Properties predicted by machine learning for possibly hypothetical materials.

Crystal & Space group & Theory & Remark & Result \\
\hline
LaRh$_2$(111) on La$_2$SiO$_5$(10$\bar{1}$) & - & ML-r2SCAN+rVV10 & this method failed a lab check & work of separation (WoS) 1.51 J/m2 \\
Nb$_3$Ir & Cmcm & ML-DFT-r2SCAN & - & intraband plasma frequency 4.40 eV \\
In0.5Ga0.5As/In0.25Ga0.75As on InP(001) & - & ML-HSE06 with spin–orbit coupling & this method failed a lab check & conduction band offset ΔE$_c$ (positive if lower in the first layer) 0.04 eV \\
Cs$_2$Ga(SeO$_4$)$_2$·2H$_2$O & P$\bar{1}$ & ML-DFT-HSE06 & - & ε$_∞$ 2.54 \\
InTe(100) on monoclinic ZrO$_2$(10$\bar{1}$) & - & ML-r2SCAN+rVV10 with HSE06 band edges & this method failed a lab check & electron barrier height 1.82 eV \\
Rh impurity in Cu at T = 850 K & - & ML-DFT-r2SCAN & - & intergranular segregation free energy -0.13 eV \\
potassium yttrium carbonate & C2/c & ML-DFT-r2SCAN & - & conduction-band effective mass 1.29 m₀ \\
Ta$_3$NbS$_8$ & R$\bar{3}$m & ML-r2SCAN+rVV10 & - & formation energy -1.18 eV per atom \\